# ML estimates for real and hypothetical materials

We ran ML-r²SCAN+rVV10 on amorphous Si34Ba31Mo19Hf16 oxide (remark: a learned potential made the glass) and found that its E-modulus is 54 GPa.

We ran ML-r²SCAN+rVV10 on non-crystalline S$_{74}$Sb$_{17}$Ge$_{9}$ (remark: a learned potential made the glass) and found that its E-modulus is 15 GPa.

When non-crystalline Te$_{59}$Ge$_{25}$Ta$_{16}$ is calculated with ML-r²SCAN+rVV10 (remark: a learned potential made the glass), the E-modulus is 28 GPa.

We ran ML-r²SCAN+rVV10 on non-crystalline SrO-La$_{2}$O$_{3}$ (molar ratio 85.1:14.9) (remark: a learned potential made the glass) and found that its E-modulus is 55 GPa.

When non-crystalline Al$_{66}$N$_{27}$Hf$_{7}$ (mass density 2.233 g cm⁻³) is calculated with ML-r²SCAN+rVV10 (remark: a learned potential made the glass), the E-modulus is 139 GPa.

When amorphous Mg34Ni27Nb27In12 oxide is calculated with ML-r²SCAN+rVV10 (remark: a learned potential made the glass), the E-modulus is 106 GPa.

When a-Co$_{50}$B$_{22}$Ta$_{15}$Cr$_{13}$ is calculated with ML-r2SCAN (remark: a learned potential made the glass; the modulus is about 15% above a fully relaxed glass's), the E-modulus is 193 GPa.

When non-crystalline Ga$_{2}$O$_{3}$-SiO$_{2}$ (molar ratio 52.7:47.3) is calculated with ML-r²SCAN+rVV10 (remark: a learned potential made the glass), the E-modulus is 86 GPa.

When amorphous In79Hf13W8 oxide is calculated with ML-r²SCAN+rVV10 (remark: a learned potential made the glass), the E-modulus is 105 GPa.

We ran ML-r²SCAN+rVV10 on non-crystalline TiO$_{2}$-Al$_{2}$O$_{3}$ (molar ratio 78:22) (remark: a learned potential made the glass) and found that its E-modulus is 138 GPa.

When amorphous Hf73Ni27 oxide is calculated with ML-r²SCAN+rVV10 (remark: a learned potential made the glass), the E-modulus is 143 GPa.

When non-crystalline C$_{87}$B$_{8}$N$_{5}$ (mass density 3.233 g cm⁻³) is calculated with ML-r²SCAN+rVV10 (remark: a learned potential made the glass), the E-modulus is 718 GPa.

When non-crystalline GeO$_{2}$-SiO$_{2}$-La$_{2}$O$_{3}$ (molar ratio 61.9:27.6:10.5) is calculated with ML-r²SCAN+rVV10 (remark: a learned potential made the glass), the E-modulus is 62 GPa.

When amorphous Mg53Al47 oxide is calculated with ML-r²SCAN+rVV10 (remark: a learned potential made the glass), the E-modulus is 133 GPa.

When a-Ti$_{65}$Mo$_{24}$Al$_{8}$W$_{3}$ is calculated with ML-r2SCAN (remark: a learned potential made the glass; the modulus is about 15% above a fully relaxed glass's), the E-modulus is 107 GPa.

We ran ML-r²SCAN+rVV10 on non-crystalline C$_{59}$O$_{41}$ (mass density 1.654 g cm⁻³) (remark: a learned potential made the glass) and found that its E-modulus is 47 GPa.

When non-crystalline GeO$_{2}$-Ta$_{2}$O$_{5}$-ZrO$_{2}$-HfO$_{2}$ (molar ratio 44.7:11.7:23.5:20.1) is calculated with ML-r²SCAN+rVV10 (remark: a learned potential made the glass), the E-modulus is 89 GPa.

When amorphous Co72B24W4 is calculated with ML-r2SCAN (remark: a learned potential made the glass; the modulus is about 15% above a fully relaxed glass's), the E-modulus is 195 GPa.

We ran ML-r²SCAN+rVV10 on non-crystalline Hf$_{0.97}$Al$_{0.03}$O$_{1.67}$N$_{0.21}$ (remark: a learned potential made the glass) and found that its E-modulus is 157 GPa.

We ran ML-r²SCAN+rVV10 on non-crystalline Al$_{2}$O$_{3}$-ZrO$_{2}$-PbO (molar ratio 32.5:43.7:23.8) (remark: a learned potential made the glass) and found that its E-modulus is 99 GPa.

When a-Co$_{65}$Ti$_{21}$B$_{14}$ is calculated with ML-r2SCAN (remark: a learned potential made the glass; the modulus is about 15% above a fully relaxed glass's), the E-modulus is 164 GPa.

We ran ML-r2SCAN on amorphous Fe49B38P13 (remark: a learned potential made the glass; the modulus is about 15% above a fully relaxed glass's) and found that its E-modulus is 205 GPa.

We ran ML-r²SCAN+rVV10 on non-crystalline Al$_{0.94}$Zr$_{0.06}$O$_{0.15}$N$_{0.92}$ (remark: a learned potential made the glass) and found that its E-modulus is 223 GPa.

When C57H16B27 glass (2.213 g/cc) is calculated with ML-r²SCAN+rVV10 (remark: a learned potential made the glass), the E-modulus is 248 GPa.

We ran ML-r2SCAN on a-Hf$_{39}$Si$_{31}$Ta$_{27}$P$_{3}$ (remark: a learned potential made the glass; the modulus is about 15% above a fully relaxed glass's) and found that its E-modulus is 167 GPa.

When non-crystalline S$_{74}$Ge$_{13}$As$_{13}$ is calculated with ML-r²SCAN+rVV10 (remark: a learned potential made the glass), the E-modulus is 12 GPa.

We ran ML-r²SCAN+rVV10 on non-crystalline Zr$_{0.43}$Hf$_{0.4}$Si$_{0.17}$O$_{1.26}$N$_{0.49}$ (remark: a learned potential made the glass) and found that its E-modulus is 144 GPa.

We ran ML-r²SCAN+rVV10 on non-crystalline Sn$_{58}$Se$_{42}$ (remark: a learned potential made the glass) and found that its E-modulus is 31 GPa.

We ran ML-r²SCAN+rVV10 on non-crystalline SiO$_{2}$-La$_{2}$O$_{3}$-Bi$_{2}$O$_{3}$ (molar ratio 57.1:22.1:20.7) (remark: a learned potential made the glass) and found that its E-modulus is 63 GPa.

When amorphous La53In47 oxide is calculated with ML-r²SCAN+rVV10 (remark: a learned potential made the glass), the E-modulus is 85 GPa.

When non-crystalline Y$_{55}$N$_{21}$Si$_{14}$H$_{10}$ (mass density 2.162 g cm⁻³) is calculated with ML-r²SCAN+rVV10 (remark: a learned potential made the glass), the E-modulus is 78 GPa.

When non-crystalline Si$_{53}$Ta$_{29}$Al$_{18}$ is calculated with ML-r2SCAN (remark: a learned potential made the glass; the modulus is about 15% above a fully relaxed glass's), the E-modulus is 160 GPa.